Compound & Symmetry & System & Theory & Remark & Result \\
\hline
MgCu2-type HfMo2 (100)/rhombohedral InGaZnO4 (11-20) interface & - & - & ML-r2SCAN+rVV10 with HSE06 band edges & this method failed a lab check & electron Schottky barrier -0.04 eV \\
NbBiO4 & P-1 & neutral missing Bi atom, μ_Bi at the Bi-rich limit & ML-r2SCAN meta-GGA & - & formation enthalpy 6.23 eV \\
Mn2Nb3Cr3C5 & P-1 & - & ML-r2SCAN meta-GGA & - & predicted electronic band gap 0.00 eV \\
Be7MgO8 & P-1 & Mg vacancy migration, ion charge: 3, path: the easiest & ML-HSE06 on a learned potential's paths & - & diffusion energy barrier 1.32 eV \\
crystalline IrNb/Al2O3 stack, with 2 interfacial O atoms per nm² & - & - & ML-r2SCAN meta-GGA & a learned potential made the glass; this method failed a lab check & gate electrode EWF 4.50 eV \\
TiO2 (110) [P4_2/mnm]/high-temperature BaSiO3 (001) junction & - & - & ML-r2SCAN+rVV10 & this method failed a lab check & work of separation W_sep 0.92 J/m2 \\
Li13P4N10I3 & Fm-3m & - & ML-HSE06 hybrid DFT & - & ion-clamped dielectric constant 3.70 \\
Ti3C2Cl2–1L-InSe interface & - & - & ML-r2SCAN+rVV10 & - & unrelaxed W_sep 0.22 J/m2 \\
2L-Hf3Te2 & - & - & ML-r2SCAN+rVV10 & this method failed a lab check & ideal work of separation 0.459 J/m2 \\
C12H8Cl2S2O2 & P2_1/c & - & ML-HSE06 hybrid DFT & - & predicted electronic band gap 3.37 eV \\
In3Al2N5 & Cmc21 & (150) surface & ML-r2SCAN meta-GGA & - & E_surf 1.81 J/m2 \\
TiBeN2 & P-42c & temperature: 300 & ML-r2SCAN meta-GGA & - & isotopically pure average lattice thermal conductivity at 300 K (r2SCAN, BTE) 42 W/mK \\
Pt2PdMg6 & P-3m1 & (10-11) facet & ML-RPBE & - & E_ads(N) from RPBE 0.52 eV \\
HfGeBr6 & R3 & (11-23) facet & ML-r2SCAN+rVV10 & - & E_surf 0.19 J/m2 \\
Sr3AsP & Imma & - & ML-r2SCAN and r2SCAN+rVV10 & - & static dielectric constant ε0 17.1 \\
Sc (0001) on top of MoB (112) & - & - & ML-r2SCAN+rVV10 & this method failed a lab check & work of separation W_sep 4.16 J/m2 \\